Within ML-r2SCAN+rVV10, C16H16N2O4Zn in P2/c is found to have a bulk modulus of 16.7 GPa.

an AgW gate electrode on Al2O3 was studied in ML-r²SCAN (remark: a learned potential made the glass; this method failed a lab check), where its effective work function equals 3.98 eV.

Within ML-r²SCAN, the (011) surface of Sc3SiSe2 in Immm is found to have a work function of 3.00 eV.

Within ML-HSE06, NpC3Cl4F4 in F-43m is found to have a predicted band gap of 3.23 eV.

monolayer ZrSe2 on Os(0001) was studied in ML-r2SCAN+rVV10, where its unrelaxed work of separation equals 1.47 J/m².

TmNiAsO in P21 was studied in ML-r²SCAN, where its shear modulus equals 41.8 GPa.

Within ML-r²SCAN, silver containing dissolved indium at 400 kelvin is found to have a free energy of segregation to grain boundaries of -0.14 eV.

Within ML-r2SCAN+rVV10 on a learned potential's paths, Sc migration by the interstitial mechanism in Sc12RhNi5 in C2/m (path: the easiest) is found to have a migration barrier of 0.53 eV.

the Pd2Si(0001) (P-62m)/BaAgSb(10-10) (P63/mmc) interface was studied in ML-r2SCAN+rVV10 (remark: this method failed a lab check), where its work of separation equals 1.41 J/m².

Ibam SiS2(010) on Fm-3m BaS(100) was studied in ML-r2SCAN+rVV10 (remark: this method failed a lab check), where its work of separation equals 0.22 J/m².

Within ML-r²SCAN, the (010) surface of K2RbTa3O6(AsO3)2 in Amm2 is found to have a surface energy of 0.78 J/m2.

Fddd TiSi2(111) on R-3m BaTiF6(11-20) was studied in ML-r2SCAN+rVV10 with HSE06 band edges (remark: this method failed a lab check), where its electron barrier equals 0.59 eV.

Within ML-r²SCAN, the (110) facet of Sc5Si6 in Cmmm is found to have a surface energy of 1.26 J/m2.

Within ML-HSE06, InGa11As12 in P3m1 is found to have a predicted band gap of 1.10 eV.

amorphous Si82Al8Hf7Ge3 oxide was studied in ML-r2SCAN+rVV10 (remark: a learned potential made the glass), where its density equals 2.67 g/cm³.

nickel molybdate in P-1 (temperature: 300) was studied in ML-r²SCAN, where its mean lattice thermal conductivity with one isotope of each element at 300 K by the Boltzmann equation in r2SCAN equals 5.5 W/(m K).